Estimates, from a fitted model

# ML-estimated E_g [eV]
MnLi3BaN3 is 1.05
Ca(AuS)2 (I41/amd) is 2.43
TmLi3Se3 is 2.75
ScAgAs0.02P1.98Se6 is 1.58
AlCuGeO4 is 3.15
NaScTe0.04Se1.96O6 is 5.26
Fe0.066Co1.034Cu1.85GeTe4.1 is 0.74
Cu2V2TeS8 is 1.09
K0.03Co0.97O is 2.85
Cs3Bi0.57Sb1.43Br9 is 2.41
Ag8Ba2As5P is 0.57
Sb2Se2.35S0.65 is 1.21
Tm2NaAsS5 is 2.26
Sr3BaI5Cl3 is 5.35
TeCl (P-1) is 1.72
monoclinic CuRb4Sb2Cl12 (C2/m) is 1.31